Estimated by a model fitted to DFT

Formula, Theory, W_sep [J m-2]
orthorhombic FeAl3Si2(100)/cubic cobalt monosilicide (100) stack, ML-estimated r2SCAN+rVV10, 2.7